Surrogate-model predictions

formula, space group, case, theory, remark, result
bixbyite In2O3, -, bromine on the oxygen site complexed with zirconium on the indium site, ML-hybrid DFT (HSE06), shallow levels aren't counted, transition level above valence band (+4/+2) 0.1 eV
alpha-Al2O3, -, yttrium on the aluminum site complexed with a fluorine interstitial defect, estimated hybrid DFT (HSE06), -, binding energy (positive if they attract) (Y_Al(0) + F_i(0) → Y_Al–F_i(0)) 0.72 eV
4H-SiC, -, phosphorus on the silicon site complexed with vanadium on the carbon site, surrogate hybrid DFT (HSE06), -, binding energy (positive if they attract) (P_Si(+1) + vanadium_C(-1) → P_Si–vanadium_C(0)) 1.48 eV
monoclinic Ga2O3, -, carbon on the gallium site complexed with a fluorine interstitial defect, estimated hybrid DFT (HSE06), -, binding energy (positive if they attract) (C_Ga(+1) + F_i(0) → C_Ga–F_i(+1)) 1.12 eV
beta-Si3N4, -, nitrogen vacancy complexed with the silicon vacancy, ML-hybrid DFT (HSE06), -, binding energy (positive if they attract) (between neutral defects) 5.27 eV
wurtzite GaN, -, niobium on the gallium site complexed with yttrium on the gallium site, ML-estimated hybrid DFT (HSE06), -, binding energy (positive if they attract) (Nb_Ga(+2) + Y_Ga(0) → Nb_Ga–Y_Ga(+2)) 0.23 eV
diamond cubic Si, Fd-3m, interstitial C next to interstitial Na, ML-predicted hybrid DFT (HSE06), -, binding energy (positive if they attract) (C_i(-1) + Na_i(+1) + e⁻ → C_i–Na_i(-1)) 1.12 eV
tetragonal rutile SnO2, -, magnesium on the tin site complexed with the tin vacancy, estimated hybrid DFT (HSE06), -, binding energy (positive if they attract) (between neutral defects) 2.12 eV
alpha-quartz SiO2, -, copper on the silicon site complexed with the oxygen self-interstitial, ML-predicted hybrid DFT (HSE06), -, binding energy (positive if they attract) (Cu_Si(0) + O_i(+1) → Cu_Si–O_i(+1)) 2.44 eV
h-BN, P63/mmc, Ga on B's site next to Sc on B's site, ML-predicted hybrid DFT (HSE06), shallow levels aren't counted, transition level above valence band (+1/0) 0.64 eV
3C-GaP, -, tellurium on the phosphorus site complexed with a copper interstitial defect, ML-hybrid DFT (HSE06), -, binding energy (positive if they attract) (Te_P(+1) + Cu_i(+1) → Te_P–Cu_i(+2)) -0.3 eV
bixbyite Sc2O3, -, "migration of the tin interstitial, q=+2", estimated DFT (r2SCAN), -, migration barrier 1.55 eV
wurtzite BeO, P63mc, chlorine on the oxygen site complexed with sulfur on the oxygen site, ML-estimated hybrid DFT (HSE06), -, binding energy (positive if they attract) (Fermi level at the valence band's top) -0.8 eV
InGaZnO4, P2/m, "Ba on In's site next to Ge on In's site, an ordered alloy", surrogate hybrid DFT (HSE06), shallow levels aren't counted, transition level above valence band (+1/0) 0.6 eV
diamond-cubic Ge, Fd-3m, Au on Ge's site next to interstitial Ni, ML-estimated hybrid DFT (HSE06), -, binding energy (positive if they attract) (Au_Ge(-1) + Ni_i(0) → Au_Ge–Ni_i(-1)) 0.65 eV
baddeleyite-type HfO2, -, nitrogen on the oxygen site complexed with the oxygen vacancy, ML-hybrid DFT (HSE06), -, binding energy (positive if they attract) (N_O(-1) + v_O(+2) → N_O–v_O(+1)) 0.85 eV